Surrogate-model predictions

- anti-ThCr2Si2-type Gd2BiO2(103)/CuAu-type NbIr(110) junction: ML-r²SCAN+rVV10 ideal work of separation (W_sep) 2.6 J/m2
- tetragonal AgAuF4(110)/tetragonal MgSiAs2(110) junction: ML-r²SCAN+rVV10 ideal work of separation (W_sep) 1.1 J/m2